Formula, Symmetry, Functional, Bulk modulus B_0 [GPa]
PbCaTe2, P212121, ML-r2SCAN meta-GGA, 34.8